Within ML-r2SCAN with HSE06 band edges, the interface between PdGa5 and CdSe(000-1) (remark: this method failed a lab check) is found to have a Schottky barrier Φn of -0.10 eV.
Within ML-r2SCAN with HSE06 band edges, TiNi3 on AlGaN2(10-10) (remark: this method failed a lab check) is found to have a Schottky barrier Φn of 1.88 eV.
the interface between TaNi2Ga and AlP(001) was studied in ML-r2SCAN with HSE06 band edges (remark: this method failed a lab check), where its Schottky barrier Φn equals 0.67 eV.
Within ML-r2SCAN with HSE06 band edges, the interface between Sc5Si3 and Si(111), with segregated Bi (remark: this method failed a lab check) is found to have a Schottky barrier Φn of 0.20 eV.
the interface between ZrIr3 and 6H-SiC(0001) was studied in ML-r2SCAN with HSE06 band edges (remark: this method failed a lab check), where its Schottky barrier Φn equals 1.21 eV.
Within ML-r2SCAN with HSE06 band edges, the interface between YIr and 4H-SiC(000-1) (remark: this method failed a lab check) is found to have a Schottky barrier Φn of 1.80 eV.
Within ML-r2SCAN with HSE06 band edges, the interface between WIr and Ge(001) (remark: this method failed a lab check) is found to have a Schottky barrier Φn of 0.61 eV.
Within ML-r2SCAN with HSE06 band edges, the interface between AuGa and 6H-SiC(000-1) (remark: this method failed a lab check) is found to have a Schottky barrier Φn of 2.07 eV.
Within ML-r2SCAN with HSE06 band edges, the interface between TiRh3 and ZnO(10-10) (remark: this method failed a lab check) is found to have a Schottky barrier Φn of -0.16 eV.
Within ML-r2SCAN with HSE06 band edges, the interface between Ti3Sb and CdZnTe2(110) (remark: this method failed a lab check) is found to have a Schottky barrier Φn of 0.48 eV.
Within ML-r2SCAN with HSE06 band edges, the interface between LaGe and β-Ga2O3(001) (remark: this method failed a lab check) is found to have a Schottky barrier Φn of -0.12 eV.
Within ML-r2SCAN with HSE06 band edges, the interface between FeZn13 and Ge(110) (remark: this method failed a lab check) is found to have a Schottky barrier Φn of 0.60 eV.